Machine-learning estimates, not calculations

[surrogate HSE06] monoclinic HfO2 (space group P21/c), Sn on Hf's site next to interstitial C: binding energy of the complex formed via Sn_Hf(0) + C_i(0) → Sn_Hf–C_i(0) = 0.42 eV
[ML-estimated HSE06] wurtzite GaN (space group P63mc), Si substituting for Ga directly beside the Cr interstitial: defect-pair binding energy for Si_Ga(+1) + Cr_i(0) → Si_Ga–Cr_i(+1) = 0.25 eV
[ML-HSE06] zinc-blende CdTe, nearest-neighbour pair of O on the Te sublattice and one As atom in place of a host Te atom: binding energy (positive if they attract) (As_Te(+1) + O_Te(0) → As_Te–O_Te(+1)) = 0.25 eV
[surrogate HSE06] α-Al2O3, nearest-neighbour pair of one Li atom in an interstitial position and Hf on the Al sublattice (remark: shallow levels aren't counted): transition level below conduction band (+1/0) = 1.94 eV